{"formula": "TiB/F-terminated diamond(100) metal-semiconductor junction", "xc": "ML-r²SCAN with HSE06 band edges", "remark": "this method failed a lab check", "electron barrier [eV]": 0.80}